Rough figures, taken from calculations and perturbed at random

silicon, Bi on Si's site next to Se on Si's site
functional: approximate HSE06
pair binding energy for a Fermi level at mid-gap: 0.59 eV

rutile SnO2 (P42/mnm), complex of In substituting for Sn and Nb on the Sn site
functional: approximate HSE06
binding energy (positive if they attract) (between neutral defects): 2.72 eV

wurtzite AlN, Ga on Al's site next to a vacancy of Al
functional: approximate HSE06
remark: Ga_Al–v_Al can rearrange into a lower defect; v_Al can rearrange into a lower defect
binding energy of the -2 complex: -0.21 eV

α-Al2O3 (R-3c), substitutional Ca on the Al site next to one Ti atom in place of a host Al atom
functional: approximate HSE06
energy gain upon Ca_Al(-1) + Ti_Al(0) → Ca_Al–Ti_Al(-1): 0.44 eV